formula	symmetry	functional	Debye temperature (ΘD) [K]
PdNiO3	R-3	ML-r²SCAN+U	539
LaRuP	Pnma	ML-DFT (r2SCAN)	292
Sr3InY2	Cmmm	ML-DFT (r2SCAN)	194
ScNa2F5	Cmcm	ML-DFT (r2SCAN)	376
Ru6Ir6Sn12NbTa2Mg3	P1	ML-DFT (r2SCAN)	308
Rh4CuSi3	P4/mmm	ML-DFT (r2SCAN)	439
ScW2In	Fm-3m	ML-DFT (r2SCAN)	299
Ga2Co3Ta	P4/mmm	ML-DFT (r2SCAN)	415